According to ML-r²SCAN+rVV10, monolayer Bi2Te3 on NiTe2 has a work of separation without relaxation of 0.29 J m⁻².

According to ML-r²SCAN+U+rVV10, Cl5 Cs2 Ni1 (P4/mmm) has an effective hole mass of 1.48 m_e.

At the ML-r²SCAN+U level, Cu13 Mn4 Na6 O32 Ti3 (C2/c) shows an effective hole mass of 4.9 m_e.

At the ML-HSE06 with spin-orbit coupling where it matters, over all directions level, As2 Mg1 Sn1 (I-42d) shows an electron effective mass m* of 0.102 m_e.

At the ML-r²SCAN+rVV10 level, the Ta (110)/LaGaO3 (120) (orthorhombic perovskite type) interface (remark: this method failed a lab check) shows a work of separation of 2.55 J m⁻².

At the ML-r²SCAN level, Ba2 Ga1 In2 Ni4 P3 (P4/nmm) shows a formation energy from the elements of -0.66 eV atom⁻¹.

According to ML-r²SCAN, Nb2 Ni1 Zr2 (C2/m) has a modulus of rigidity of 36.3 GPa.

According to ML-r²SCAN, Sr2Fe2Ge2N (C2/m) has a free-carrier plasma frequency of 1.78 eV.

According to ML-r²SCAN+rVV10 with HSE06 band edges, cerium at the indium position in Ba4 In2 Se5 Te2 (P4/mbm) (remark: further charges may be stable) has a (+/0) defect level above the top of the valence band of 1.10 eV.

According to ML-HSE, Ni on Mg's site in MgBe2S3 (Cc) (remark: further charges may be stable) has a (0/-) defect level above the top of the valence band of 2.63 eV.

At the ML-r²SCAN+rVV10 level, Ta2N (11-2-1) (P-31m) on CaSnO3 (10-14) (R-3), fit 2 (remark: this method failed a lab check) shows a work of separation of 3.01 J m⁻².

At the ML-r²SCAN+rVV10 level, the (310) surface of PdAu3In2 (C2/m) shows a specific surface energy of 1.07 J m⁻².